Estimates for ideal, clean interfaces

Q: What does ML-r²SCAN+rVV10 give for the V(110) [Im-3m]/Li3P(0001) [P63/mmc] interface (remark: this method failed a lab check: work of separation)?
A: The ideal work of separation is 1.4 J/m2.

Task: estimate the ML-r²SCAN+rVV10 result for the HfGe2(010) [Cmcm]/Ru(10-11) [P63/mmc] interface.
Answer: ideal work of separation 4.5 J/m2

Task: estimate the ML-r²SCAN+rVV10 result for the Ca4Bi2O(001) [I4/mmm]/LiCl(100) [Fm-3m] interface.
Answer: ideal work of separation 0.3 J/m2

Q: What does ML-r²SCAN+rVV10 give for the Pt3Ge(101) [I4/mcm]/Cu(111) [Fm-3m] interface?
A: The ideal work of separation is 3.2 J/m2.

Task: estimate the ML-r²SCAN+rVV10 result for the TaP(101) [I41md]/Y4C5(010) [Pbam] interface.
Answer: ideal work of separation 2.8 J/m2

Task: estimate the ML-r²SCAN+rVV10 result for Cmc21 Si2N2O(110) on Pnma CaTiO3(100).
Answer: ideal work of separation 1.5 J/m2

Task: estimate the ML-r²SCAN+rVV10 result for the GeTe(11-20) [R3m]/RbH(110) [Fm-3m] interface.
Answer: ideal work of separation 0.8 J/m2

Task: estimate the ML-r²SCAN+rVV10 result for the LaMg(111) [Pm-3m]/Mn2Au(001) [I4/mmm] interface.
Answer: ideal work of separation 2.4 J/m2

Task: estimate the ML-r²SCAN+rVV10 result for the CoSi(110) [P213]/WC(10-10) [P-6m2] interface.
Answer: ideal work of separation 3.3 J/m2

Task: estimate the ML-r²SCAN+rVV10 result for the Co(110) [Fm-3m]/ZrSi2(001) [Cmcm] interface.
Answer: ideal work of separation 4 J/m2

Task: estimate the ML-r²SCAN+rVV10 result for the Na2O(111)/Co(0001) interface (remark: this method failed a lab check: a work of adhesion's change between two substrates).
Answer: ideal work of separation 0.6 J/m2

Task: estimate the ML-r²SCAN+rVV10 result for the LaRu2(111) [Fd-3m]/ScGe(010) [Cmcm] interface.
Answer: ideal work of separation 2 J/m2